At the ML-DFT (r2SCAN) level, BAs (001) covered by HfB2 shows a γ_int of 2.27 J/m2. According to ML-DFT (r2SCAN), InGaP2 (001) covered by CrSi has a γ_int of 1.49 J/m2. At the ML-DFT (r2SCAN) level, ScGa3 on Cd2SeTe(001) shows a γ_int of -0.13 J/m2. At the ML-DFT (r2SCAN) level, Ge (110) covered by ErAu shows a γ_int of 0.04 J/m2. At the ML-DFT (r2SCAN) level, AlGaAs2 (110) covered by YSb shows a γ_int of 0.40 J/m2. At the ML-DFT (r2SCAN) level, Ge (110) covered by Hf2Si shows a γ_int of 0.83 J/m2. According to ML-DFT (r2SCAN), InP (100) covered by Pt2Ga3 has a γ_int of 0.76 J/m2. According to ML-DFT (r2SCAN), LaOs2 on ZnTe(110) has a γ_int of -0.95 J/m2. At the ML-DFT (r2SCAN) level, NbPt2 on O-terminated diamond(110) shows a γ_int of 0.00 J/m2. At the ML-DFT (r2SCAN) level, Si (111) covered by ErAs, with Pt segregated at the interface shows a γ_int of 0.24 J/m2. According to ML-DFT (r2SCAN), HfSi2 on 4H-SiC(0001) has a γ_int of 1.74 J/m2. According to ML-DFT (r2SCAN), AlGaN2 (10-10) covered by YSn3 has a γ_int of 0.53 J/m2. At the ML-DFT (r2SCAN) level, Pt2Sn3 on 4H-SiC(0001) shows a γ_int of 1.36 J/m2. According to ML-DFT (r2SCAN), diamond (100) covered by MgAu has a γ_int of 4.42 J/m2. At the ML-DFT (r2SCAN) level, InAs (100) covered by TaC shows a γ_int of 1.33 J/m2. According to ML-DFT (r2SCAN), InAlAs2 (001) covered by PdSn3 has a γ_int of 0.59 J/m2.